Machine-learning estimates, not calculations

{"formula": "Pd₃Sn(111) on NiAl(110)", "xc": "estimated r2SCAN+rVV10", "W_sep [J/m^2]": 3.1}
{"formula": "TaN(11-20) [P-6m2] on BiO₂(100)", "xc": "estimated r2SCAN+rVV10", "remark": "this method failed a lab check: work of separation", "W_sep [J/m^2]": 5.1}
{"formula": "RuAl(100) on YGa₂(0001)", "xc": "estimated r2SCAN+rVV10", "W_sep [J/m^2]": 4.7}
{"formula": "HfSiS(001) on W₅Si₃(100)", "xc": "estimated r2SCAN+rVV10", "W_sep [J/m^2]": 1.3}
{"formula": "PtSe₂(0001) on WC(11-20)", "xc": "estimated r2SCAN+rVV10", "W_sep [J/m^2]": 1.4}
{"formula": "interface between La(111) and YTaO₄(−111) (M′-fergusonite type)", "xc": "estimated r2SCAN+rVV10", "remark": "this method failed a lab check: a work of adhesion's change between two substrates", "W_sep [J/m^2]": 1.4}
{"formula": "P63/mmc BaAgSb(0001) on R-3 MgPdF6(0001)", "xc": "estimated r2SCAN+rVV10", "W_sep [J/m^2]": 2.6}
{"formula": "NbGe₂(10-10) on TiAl(110)", "xc": "estimated r2SCAN+rVV10", "W_sep [J/m^2]": 2.8}
{"formula": "Pt₃Ge₂(100) on MgBr₂(0001)", "xc": "estimated r2SCAN+rVV10", "remark": "this method failed a lab check: work of separation", "W_sep [J/m^2]": 0.4}
{"formula": "Pm-3m ScPd3(110) on Fd-3m LaPt2(110)", "xc": "estimated r2SCAN+rVV10", "W_sep [J/m^2]": 3.7}
{"formula": "Nb₃Se₄(11-20) on Mo₃Ga(111)", "xc": "estimated r2SCAN+rVV10", "W_sep [J/m^2]": 2.3}
{"formula": "LaMg₃(111) on RbCaF₃(110)", "xc": "estimated r2SCAN+rVV10", "remark": "this method failed a lab check: work of separation", "W_sep [J/m^2]": 0.7}
{"formula": "Cu3Au(111) on KBr(001) (rock salt structure)", "xc": "estimated r2SCAN+rVV10", "remark": "this method failed a lab check: a work of adhesion's change between two substrates", "W_sep [J/m^2]": 0.5}
{"formula": "ScPtSb(100) on BiOCl(001)", "xc": "estimated r2SCAN+rVV10", "W_sep [J/m^2]": 0.5}
{"formula": "Pt₃Ge(211) on VB₂(10-11)", "xc": "estimated r2SCAN+rVV10", "W_sep [J/m^2]": 3}
{"formula": "Hf(0001) on Cu₃VSe₄(110)", "xc": "estimated r2SCAN+rVV10", "remark": "this method failed a lab check: work of separation", "W_sep [J/m^2]": 2.2}
{"formula": "LuPd(110) on PbF₂(110)", "xc": "estimated r2SCAN+rVV10", "remark": "this method failed a lab check: work of separation", "W_sep [J/m^2]": 1.8}
{"formula": "HgIn(10-14) on Sb₂Te₂Se(0001)", "xc": "estimated r2SCAN+rVV10", "remark": "this method failed a lab check: work of separation", "W_sep [J/m^2]": 0.5}
{"formula": "Fm-3m HfC(100) on Im-3m Mo(110)", "xc": "estimated r2SCAN+rVV10", "W_sep [J/m^2]": 3.5}
{"formula": "Li(110) on ZnO(10-10)", "xc": "estimated r2SCAN+rVV10", "remark": "this method failed a lab check: work of separation", "W_sep [J/m^2]": 1.7}
{"formula": "P63/mmc Mo2GaC(10-10) on Fm-3m Ir(100)", "xc": "estimated r2SCAN+rVV10", "W_sep [J/m^2]": 3.6}
{"formula": "V(100) on Co₂B(101)", "xc": "estimated r2SCAN+rVV10", "W_sep [J/m^2]": 4.9}
{"formula": "Rb₂TeCl₆(100) on NaF(100)", "xc": "estimated r2SCAN+rVV10", "W_sep [J/m^2]": 0.2}
{"formula": "P6/mmm NbAu2(10-10) on I4/mcm CoSn2(100)", "xc": "estimated r2SCAN+rVV10", "W_sep [J/m^2]": 3.2}